# Values estimated by a neural network for real and hypothetical materials (not simulated directly)

ML-r2SCAN meta-GGA run on SrPd2Zn2 (112) (space group I4/mmm) finished: work function = 3.5 eV
ML-r2SCAN+rVV10 run on RuIn2SnS6 (space group C2) finished: estimated bandgap = 0.5 eV